compound; symmetry; theory; result
monoclinic ZnCa2F6; #14; ML-DFT-r2SCAN; hole eff. mass (c direction) 11 m_e
TiSnP2Se6; Cmm2; ML-r2SCAN+rVV10; net magnetic moment μ 0.00 μ_B/atom